Q: What does ML-r2SCAN+rVV10 give for a fcc Pt(100)/cubic CsAu(110) stack (remark: this method failed a lab check)?
A: The work of separation is 1.80 J/m².